Learned estimates of DFT results for real and hypothetical materials (not simulated directly)

Sc3WN5 in I-4m2
functional: ML-r²SCAN
predicted band-gap energy: 0.50 eV

Ag2AlSn3Ge3(0001) surface in P-3m1
functional: ML-r²SCAN
vacuum work function: 4.35 eV

La5Mg6Sn3Rh5(0001) surface in R-3m
functional: ML-r²SCAN
vacuum work function: 2.77 eV

KNOF2(001) surface in Pnma, from the bulk band edges
functional: ML-r2SCAN+rVV10
IP: 6.59 eV

Y2Zn5Al3 in Ibam
functional: ML-r²SCAN
ΔEf: -0.41 eV atom⁻¹

MgZn7Ga8Al8O32(001) surface in Fmm2
functional: ML-r²SCAN
surface energy σ: 1.46 J/m2

amorphous Si56La24Ti20 oxide
functional: ML-r2SCAN+rVV10
remark: a learned potential made the glass
formation energy E_f: -3.24 eV atom⁻¹

InCu3TeS in Pm
functional: ML-r2SCAN+rVV10
ΔEf: -0.18 eV atom⁻¹

Er3Au3Sb4 in I-43d
functional: ML-HSE06
remark: 4f levels left out
predicted band-gap energy: 0.99 eV

non-crystalline Si0.46Sc0.27Mg0.21Ti0.06O1.14N0.34
functional: an ML model of a learned potential
ρ_mass: 3.04 g cm⁻³

non-crystalline Si0.9Zr0.1O0.74N0.84
functional: ML-r2SCAN+rVV10
remark: a learned potential made the glass
tensile modulus: 162 GPa

Ga2Al7 in R-3m
functional: ML-r²SCAN
ΔEf: 0.06 eV atom⁻¹

Y10Te9Pd3Pb2(001) surface in Cmme
functional: ML-r²SCAN
surface energy σ: 0.47 J/m2

non-crystalline SrO-Al2O3-Ta2O5 (molar ratio 63:19.2:17.8)
functional: ML-r2SCAN+rVV10
remark: a learned potential made the glass
mass density ρm: 5.25 g cm⁻³

AlN(0001) with a ScNi2 overlayer
functional: ML-r2SCAN with HSE06 band edges
remark: this method failed a lab check
Ec − EF at the interface: 3.08 eV

Sc3Sn7Te10(112) surface in P4/mmm
functional: ML-r²SCAN
surface energy σ: 0.25 J/m2

ordered In0.75Ga0.25Sb in P-43m, H interstitial (H(i))
functional: an ML model of the study of a defect (r2SCAN+rVV10, against HSE06's band edges)
remark: further charges may be stable
defect formation energy at mid-gap under the most favorable growth conditions: 1.73 eV

CuHgGeBeAlTe5(31-1) surface in C2
functional: ML-r2SCAN+rVV10
surface energy σ: 0.47 J/m2

NbFe7(0001) surface in P-6m2
functional: ML-r²SCAN
surface energy σ: 2.35 J/m2

amorphous Zr56Hf23Lu12Ti9 oxide
functional: ML-r2SCAN+rVV10
remark: a learned potential made the glass
formation energy E_f: -3.68 eV atom⁻¹

Co2Pd in I4/mmm, (103) surface
functional: ML-r²SCAN
surface energy σ: 1.93 J/m2

Zr in Al at 800 K
functional: ML-r²SCAN
segregation free energy at grain boundaries (ΔF_seg): -0.43 eV

ordered Ga0.75In0.25P in I-42m, neutral Ga monovacancy (VGa), in the gallium-rich limit
functional: ML-r²SCAN
formation enthalpy: 4.65 eV

La8Nb7O28(PO4) in C2
functional: ML-r²SCAN
shear modulus: 41.4 GPa

NdNi2In in Pmma
functional: ML-r²SCAN
room-temperature resistivity: 27.8 μΩ cm

O9H7YN10 in P-1
functional: ML-HSE06
predicted band-gap energy: 3.93 eV

Ge(111) with a ZrOs overlayer
functional: ML-r²SCAN
interfacial energy: 0.67 J/m2

Si0.15625Ge0.78125Sn0.0625/InxAl1−xP (x = 0.75) heterojunction on In0.375Al0.625As(001)
functional: ML-HSE06 + SOC
remark: this method failed a lab check
Ev(Si0.15625Ge0.78125Sn0.0625) - Ev(In0.75Al0.25P): 1.08 eV

SrCa4P8 in C2/m, Si on P's site, in the growth that favours it most
functional: ML-r2SCAN with HSE06 band edges
remark: further charges may be stable
defect formation enthalpy with the Fermi energy at midgap: 0.42 eV

amorphous Mg50Si37Sr13 oxide
functional: an ML model of a learned potential
ρ_mass: 3.04 g cm⁻³

NbMnFeSn in F-43m
functional: ML-r²SCAN
plasma frequency ωp: 2.68 eV

LuGaO3 in R3c
functional: ML-r²SCAN
high-frequency relative permittivity: 4.10